Wherever a method is named below, the value is a machine-learned estimate of what it would give, not a calculation or measurement. Some random noise has been added.

The ML-estimated DFT-r2SCAN functional places the segregation energy (dopant energy at the best interface site minus that inside the semiconductor) for the Cr interstitial at the boundary between Si(001) and a film of ZrW2 (relaxed from COD 1540828) (remark: an idealized interface) at -1.72 eV.
The table lists the ML-estimated DFT-r2SCAN best-site segregation energy for a single Al atom replacing Si where amorphous CaO meets Si(001) (remark: an idealized interface; a learned potential made the glass) as -0.77 eV.
The ML-estimated r²SCAN+rVV10 relaxed separation energy per unit area for Zn(0001) bonded to TaB(111) with F at an areal density of 4.9 nm^-2 in between (remark: this method has passed no lab check, and failed one on pairs that react) is 1.3 J/m2.
For the arsenic-germanium pair (AsO–GeHf) in hafnon (HfSiO4), ML-estimated DFT-HSE06 gives the pairing energy (positive = bound) for neutral pair from neutral constituents as 2.0 eV.
The table lists the ML-estimated DFT-r2SCAN energy of segregation (dopant at the optimal interface site minus dopant in the semiconductor) for the Al interstitial at an interface site in the Yb/Si(001) stack (remark: an idealized interface) as about -2.9 eV.
ML-estimated DFT-r2SCAN | an interface holding F at 4.5 atoms per nm² between Cu(001) and ZrC(110) (remark: not checked against measurements) | work of separation | about 1.6 J/m2
